Estimated by a model fitted to DFT

Im-3m W(111) on Fm-3m NaF(100) was studied in ML-r2SCAN+rVV10 (remark: this method failed a lab check: work of separation), where its work of separation (WoS) equals 0.55 J/m². Within ML-r2SCAN+rVV10, I41/amd ZrSiO4(110) grown on Pnma BaCl2(100) is found to have a work of separation (WoS) of 0.9 J/m².